Approximate values from a learned model for real and hypothetical materials (not simulated directly)

ML-r2SCAN+rVV10 gives the (010) surface of AgTa2F12 (P-1) (from the bulk band edges) a valence band maximum below the vacuum level of 9.56 eV.
ML-r²SCAN predicts that the (001) surface of MgScO3 (P-1) (from the bulk band edges) has a valence band maximum below the vacuum level of 6.00 eV.
ML-r²SCAN predicts that O8 W2 Zr1(110) (Pmn21, No. 31) (from the bulk band edges) has a valence band maximum below the vacuum level of 9.47 eV.
ML-HSE gives Ca4 O7 Y2(151) (Cmcm, No. 63) (from the bulk band edges) a valence band maximum below the vacuum level of 4.88 eV.
ML-r²SCAN predicts that Au4 La1 S12 Se4 Y3(01-1) (P-1, No. 2) (from the bulk band edges) has a valence band maximum below the vacuum level of 5.78 eV.
ML-HSE gives the (01-12) surface of SeO3 (R-3c) (from the bulk band edges) a valence band maximum below the vacuum level of 10.65 eV.
ML-HSE predicts that Ba2 H6 Ni1(0001) (P-3m1, No. 164) (from the bulk band edges) has a valence band maximum below the vacuum level of 3.44 eV.
ML-HSE gives Fe1 Li1 O7 Sb2(001) (Pnna, No. 52) (from the bulk band edges) a valence band maximum below the vacuum level of 8.65 eV.
ML-HSE predicts that Al1 Mg2 Na1 S4(100) (Pmn21, No. 31) (from the bulk band edges) has a valence band maximum below the vacuum level of 6.98 eV.
ML-HSE gives the (10-1) surface of HfGe2S6 (C2/m) (from the bulk band edges) a valence band maximum below the vacuum level of 6.74 eV.
ML-r²SCAN predicts that Cu3 O7 Ti2(110) (I4/mmm, No. 139) (from the bulk band edges) has a valence band maximum below the vacuum level of 6.07 eV.
ML-HSE predicts that the (211) surface of MnGeSb2 (I-42d) (from the bulk band edges) has a valence band maximum below the vacuum level of 4.94 eV.
ML-r2SCAN+rVV10 gives Ba9 La2 O12(11-21) (P6222, No. 180) (from the bulk band edges) a valence band maximum below the vacuum level of 2.99 eV.
ML-r²SCAN gives Ca3 Na6 O12 U2(001) (C2, No. 5) (from the bulk band edges) a valence band maximum below the vacuum level of 3.65 eV.
ML-r²SCAN gives Br4 H1 K1 La1 O1(001) (P-1, No. 2) (from the bulk band edges) a valence band maximum below the vacuum level of 6.79 eV.
ML-r2SCAN+rVV10 predicts that ordered GeS0.875Se0.125(11-20) (R3m, No. 160) (from the bulk band edges) has a valence band maximum below the vacuum level of 5.27 eV.
ML-r²SCAN gives the (110) surface of Al2Ge2O7 (C2/c) (from the bulk band edges) a valence band maximum below the vacuum level of 8.07 eV.
ML-r2SCAN+U gives the (001) surface of AgSbSiO5 (Pnna) (from the bulk band edges) a valence band maximum below the vacuum level of 7.00 eV.
ML-r²SCAN gives F1 Lu1 Ni1 O2(21-34) (R-3, No. 148) (from the bulk band edges) a valence band maximum below the vacuum level of 5.59 eV.
ML-r²SCAN predicts that As1 Mg1 Nd1 O1(101) (P4/nmm, No. 129) (from the bulk band edges) (remark: 4f levels left out) has a valence band maximum below the vacuum level of 3.85 eV.
ML-r2SCAN+rVV10 gives Ca6 O1 Te5(201) (C2/m, No. 12) (from the bulk band edges) a valence band maximum below the vacuum level of 4.73 eV.
ML-r²SCAN predicts that ordered ZnTe0.2Se0.8(114) (I-4m2, No. 119) (from the bulk band edges) has a valence band maximum below the vacuum level of 5.63 eV.
ML-HSE predicts that As4 Ca1 Ga2 Sn1(001) (I-42m, No. 121) (from the bulk band edges) has a valence band maximum below the vacuum level of 4.97 eV.
ML-r²SCAN gives Cl3 Ga1 O9(11-20) (P63, No. 173) (from the bulk band edges) a valence band maximum below the vacuum level of 9.07 eV.
ML-HSE predicts that Hg3 O12 Sr1 Ti4(130) (C2221, No. 20) (from the bulk band edges) has a valence band maximum below the vacuum level of 6.76 eV.
ML-HSE gives C2 O4 Ti1(10-1) (C2/c, No. 15) (from the bulk band edges) a valence band maximum below the vacuum level of 7.60 eV.
ML-r2SCAN+U predicts that Mn1 O4 Ti1(010) (C2/c, No. 15) (from the bulk band edges) has a valence band maximum below the vacuum level of 7.94 eV.
ML-r2SCAN+U gives Ni4 O8 Zn1(10-14) (R-3m, No. 166) (from the bulk band edges) a valence band maximum below the vacuum level of 6.65 eV.
ML-HSE predicts that Mo1 Ni1 O4(021) (Cmcm, No. 63) (from the bulk band edges) has a valence band maximum below the vacuum level of 9.04 eV.
ML-r2SCAN+U gives Co1 O6 Sr2 W1(10-1) (P21/c, No. 14) (from the bulk band edges) a valence band maximum below the vacuum level of 5.95 eV.
ML-HSE predicts that Ca1 Cd2 Mg2 Sb4 Sr1(10-16) (P-3m1, No. 164) (from the bulk band edges) has a valence band maximum below the vacuum level of 3.92 eV.
ML-r²SCAN gives the (101) surface of Ti3Co4Bi2Sb2 (I-42m) (from the bulk band edges) a valence band maximum below the vacuum level of 4.44 eV.